Calculated results with some random noise added

monoclinic zirconium dioxide (P2_1/c), complex formed by a silicon dopant on a zirconium site and a niobium dopant on a zirconium site
functional: approximate HSE06 hybrid DFT
transition level above valence band (+1/0): 3.84 eV

4H-silicon carbide (P6_3mc), complex formed by the oxygen interstitial and the nitrogen interstitial
functional: approximate HSE06 hybrid DFT
remark: N_i–O_i can rearrange into a lower defect; the host may rearrange around N_i–O_i(+1)
transition level above valence band (+1/-1): 1.44 eV

α-quartz silicon dioxide (P3_221), complex formed by a sulfur dopant on an oxygen site and a germanium dopant on a silicon site
functional: approximate HSE06 hybrid DFT
remark: the host may rearrange around Ge_Si–S_O(-2)
transition level above valence band (-1/-2): 7.03 eV

hexagonal La2O3 (P-3m1), Al on La's site next to F on O's site
functional: approximate HSE06 hybrid DFT
remark: a level of Al_La–F_O(-1) may be missing
transition level above valence band (0/-1): 4.61 eV

monoclinic HfO2 (P21/c), Ta on Hf's site next to interstitial N
functional: approximate HSE06 hybrid DFT
remark: Ta_Hf–N_i can rearrange into a lower defect
transition level above valence band (+2/0): 1.9 eV

bixbyite In2O3 (Ia-3), W on In's site next to interstitial O
functional: approximate HSE06 hybrid DFT
transition level above valence band (+3/+1): 0.99 eV

zircon-type hafnium orthosilicate, boron dopant on a silicon site
functional: approximate HSE06 hybrid DFT
transition level above valence band (0/-1): 1.15 eV

beta-gallium(III) oxide, complex formed by a sulfur dopant on an oxygen site and a nitrogen dopant on an oxygen site
functional: approximate HSE06 hybrid DFT
transition level above valence band (+3/+1): 1.3 eV

2H-tungsten disulphide (P6_3/mmc), complex formed by a vacancy on the sulfur sublattice and a nitrogen dopant on a sulfur site
functional: approximate HSE06 hybrid DFT
remark: N_S–v_S(-2) has its parts in two layers
transition level above valence band (-1/-2): 1.08 eV

h-boron nitride, complex formed by a silicon dopant on a boron site and a boron-on-nitrogen antisite defect
functional: approximate HSE06 hybrid DFT
transition level above valence band (0/-1): 2.78 eV

zinc-blende ZnSe (F-43m), Li on Zn's site next to N on Se's site
functional: approximate HSE06 hybrid DFT
remark: the host may rearrange around Li_Zn–N_Se(+1)
transition level above valence band (+1/-1): -0.07 eV

cubic boron arsenide (F-43m), complex formed by the hydrogen interstitial and an arsenic-on-boron antisite defect
functional: approximate HSE06 hybrid DFT
transition level above valence band (0/-1): 1.78 eV